Surrogate-model predictions

tetragonal W<sub>5</sub>Si<sub>3</sub>(100) on an orthorhombic BaBr<sub>2</sub>(100) substrate
functional: surrogate r2SCAN+rVV10
remark: this method failed a lab check: work of separation
work of separation: 0.7 J/m²